Machine-learning estimates, not calculations

ZnTe (zinc telluride) [F4̄3m], La–Si complex (LaZn–SiZn) by ML-estimated HSE06 (remark: shallow levels aren't counted) → (3+/+) level relative to the valence band maximum 0.9 eV
zinc-blende GaAs [F-43m], Be on Ga's site next to Ge on Ga's site by estimated HSE06 → complex binding energy (positive means attraction) for (Be_Ga-Ge_Ga)⁰ from Be_Ga⁻ + Ge_Ga⁺ 0.27 eV
tetragonal zirconium oxide, migration of the Ge_Zr–V_Zr pair, charge state -4 by surrogate r2SCAN → migration barrier 2.74 eV
bixbyite indium sesquioxide, Mg–Nb complex (MgIn–NbIn) by ML-HSE06 → complex binding energy (positive means attraction) for Fermi level at the conduction band minimum 0.91 eV
θ-aluminium oxide [C2/m], Si–N complex (Si_Al–Nᵢ) by ML-predicted HSE06 (remark: shallow levels aren't counted) → (0/2−) level relative to the valence band maximum 6.53 eV
GeO2 [P42/mnm], Sr migration by the vacancy mechanism, rutile, on Ge's site, paired with a vacancy of Ge, charge -6 by ML-r2SCAN → migration barrier 2.57 eV
Cu2O [Pn-3m], In on Cu's site next to Mg on Cu's site by ML-HSE06 → complex binding energy (positive means attraction) for neutral pair from neutral constituents -0.21 eV
wurtzite gallium(III) nitride [P6₃mc], Re–Cl complex (Re_Ga–Clᵢ) by ML-HSE06 (remark: shallow levels aren't counted) → (2+/+) level relative to the valence band maximum 1.45 eV
cubic scandium(III) oxide, Nb–F complex (Nb_Sc–Fᵢ) by ML-predicted HSE06 → complex binding energy (positive means attraction) for (Nb_Sc-Fᵢ)²⁺ from Nb_Sc²⁺ + Fᵢ⁰ -0.01 eV
α-quartz silicon dioxide [P3₂21], vacancy–Cu complex (V_Si–Cuᵢ) by surrogate HSE06 → complex binding energy (positive means attraction) for (V_Si-Cuᵢ)³⁻ from V_Si⁴⁻ + Cuᵢ⁺ 5.4 eV
cubic indium(III) phosphide [F4̄3m], Y–H complex (Y_In–Hᵢ) by ML-HSE06 (remark: shallow levels aren't counted) → (+/−) level relative to the valence band maximum 1.31 eV
monoclinic hafnium dioxide [P2₁/c], Br–Na complex (Br_O–Naᵢ) by estimated HSE06 → complex binding energy (positive means attraction) for (Br_O-Naᵢ)²⁻ from Br_O⁻ + Naᵢ⁻ 0.41 eV
InGaZnO4 [P2/m], Nb on Zn's site next to a vacancy of O, an ordered alloy by estimated HSE06 → complex binding energy (positive means attraction) for (Nb_Zn-V_O)²⁺ from Nb_Zn²⁺ + V_O⁰ 0.23 eV
HfSiO₄ (hafnium orthosilicate) [I4₁/amd], Sn–Fe complex (Sn_Si–Feᵢ) by surrogate HSE06 → complex binding energy (positive means attraction) for neutral pair from neutral constituents 0.54 eV
HfZrO₄ (hafnium zirconate) [Pc], S–Ti complex (SO–TiZr), an ordered alloy by ML-HSE06 → complex binding energy (positive means attraction) for (S_O-Ti_Zr)²⁻ from S_O⁰ + Ti_Zr²⁻ 0.65 eV
hexagonal lanthanum(III) oxide [P3̄m1], C–Ga complex (CO–GaLa) by estimated HSE06 (remark: shallow levels aren't counted) → (−/2−) level relative to the valence band maximum 3.58 eV